A fitted model's guesses for possibly hypothetical materials:

According to ML-r²SCAN+rVV10, HgGaBTe3Se (P1) has a mean electron effective mass of 0.34 m_e.
At the ML-DFT-r2SCAN level, the Sc₂Cd (11-20) surface (No. 194) shows a work function of 3.76 eV.
At the ML-DFT-r2SCAN level, the Ni₃Cu₄ (001) surface (No. 139) shows a work function of 4.53 eV.
At the ML-r²SCAN, quasi-harmonic to first order level, Ti2Mn9Zn3O16 (Cm) shows a mean linear thermal expansion at 300 K by r2SCAN of 7.2 10⁻⁶/K.
According to ML-r²SCAN+rVV10, a neutral Se vacancy defect in Y₂NiSnSe₆ (No. 26) (Se-rich conditions) has a formation energy of 1.27 eV.
According to ML-r²SCAN with HSE06's shift, amorphous Ge42Se45Te13 (remark: a learned potential made the glass; this method failed a lab check) has an estimated Tauc gap of 0.92 eV.
According to ML-DFT-r2SCAN, PtGa2 on Si(001), with segregated Er has an interface energy of 0.34 J/m².
At the ML-DFT-r2SCAN level, a stack with a mixed oxide of boron (50%) and beryllium (50%) between amorphous SiO₂ and amorphous HfO₂ (remark: a learned potential made the glass; this method failed a lab check; the HfO2 is largely crystalline) shows a threshold shift of 0.005 V.
At the ML-r²SCAN+rVV10 level, the Sm₂YSi₃N₁₈ (11-20) surface (No. 164) shows a surface energy of 0.69 J/m2.
According to an ML model of the study of a defect (r²SCAN, against HSE06's band edges), a Cu interstitial in Ba₂MoN₃ (No. 2) (remark: further charges may be stable) has a defect's formation energy in mid-gap, under the growth that favours it of 1.68 eV.
According to ML-DFT-r2SCAN, amorphous Zr49Bi31Hf20 oxide (remark: a learned potential made the glass) has a static dielectric constant of 24.3.
At the ML-r²SCAN+rVV10 level, a film of Pt (001) on Fe2P-type Pd₂Si (11−21) (remark: this method failed a lab check) shows a work of separation of 4.00 J/m².
According to ML-DFT-r2SCAN, Rb₃K(SeO₃)₂ (No. 164) has a formation energy of -1.59 eV/atom.
At the ML-DFT-r2SCAN level, iron-hafnium-silicon glass (64 at.% Fe, 27 at.% Hf and 9 at.% Si) (remark: a learned potential made the glass) shows a density of 10.06 g/cm³.
According to ML-DFT-HSE06, the Ca₂Mg₄Fe₃P₃O₁₈ (001) surface (No. 2) (from the bulk band edges) has an ionization energy of 7.42 eV.
According to ML-DFT-r2SCAN, InMoO4F (C2/m) (remark: without LO-TO splitting) has a highest zone-center phonon frequency of 1006 cm-1.